Machine-learning estimates, not calculations

ZnGeAs2(101) with a SrCN2(11-20) overlayer / surrogate r2SCAN+rVV10 / work of separation 0.7 J/m²
Fd-3m LuIr2(100) on Pm-3m TiIr3(100) / surrogate r2SCAN+rVV10 / work of separation 5.1 J/m²
Y2C(0001) with an YPd3(111) overlayer / surrogate r2SCAN+rVV10 / work of separation 2.9 J/m²
CaZnF4(112) with a Cr2AlC(0001) overlayer / surrogate r2SCAN+rVV10 (remark: this method failed a lab check: work of separation) / work of separation 1.6 J/m²
ErAs(100) with a Mo2N(100) overlayer / surrogate r2SCAN+rVV10 / work of separation 2.3 J/m²
LiGaO2(010) (β-NaFeO2 structure)–Bi(0001) interface / surrogate r2SCAN+rVV10 (remark: this method failed a lab check: a work of adhesion's change between two substrates) / work of separation 0.4 J/m²
Fd-3m LaRh2(111) on P6/mmm YCu5(11-21) / surrogate r2SCAN+rVV10 / work of separation 2.8 J/m²
Pm-3m ErMg(111) on P-3m1 Ti2O(01-11) / surrogate r2SCAN+rVV10 / work of separation 2.4 J/m²